Estimated by a model fitted to DFT

[surrogate HSE06 hybrid DFT] wurtzite AlN [P6₃mc, #186], Mn_{Al}–Sb_{Al} center: binding energy (positive if they attract) (Fermi level at the conduction band's bottom) = 0 eV
[estimated HSE06 hybrid DFT] MgO [Fm-3m], Fe on Mg's site next to Na on Mg's site: binding energy (positive if they attract) (Fe_Mg(-1) + Na_Mg(-1) → Fe_Mg–Na_Mg(-2)) = -0.4 eV
[ML-predicted HSE06 hybrid DFT] sapphire (Al₂O₃), Nb_{Al}–Hᵢ center: binding energy (positive if they attract) (Nb_Al(+2) + H_i(+1) → Nb_Al–H_i(+3)) = -0.68 eV
[ML-estimated HSE06 hybrid DFT] zincblende GaSb [F4̄3m, #216], Sr_{Ga}–V_{Sb} center: binding energy (positive if they attract) (between neutral defects) = 1.68 eV
[estimated HSE06 hybrid DFT] β-Ga₂O₃, F_{O}–Mn_{Ga} center: binding energy (positive if they attract) (F_O(+1) + Mn_Ga(+2) → F_O–Mn_Ga(+3)) = -0.92 eV
[ML-HSE06 hybrid DFT] InGaZnO₄ (indium gallium zinc oxide) [P2/m, #10], Fe_{Ga}–Hf_{In} center, compositionally ordered alloy: binding energy (positive if they attract) (Fe_Ga(0) + Hf_In(+1) → Fe_Ga–Hf_In(+1)) = 0.08 eV
[ML-HSE06 hybrid DFT] 4H-SiC, Ti_{Si}–Liᵢ center: binding energy (positive if they attract) (Ti_Si(-1) + Li_i(+1) → Ti_Si–Li_i(0)) = 1.14 eV
[estimated HSE06 hybrid DFT] HfO₂ (hafnium oxide) [Pca2₁, #29], Nᵢ–Naᵢ center: binding energy (positive if they attract) (N_i(-1) + Na_i(+1) → N_i–Na_i(0)) = 0.46 eV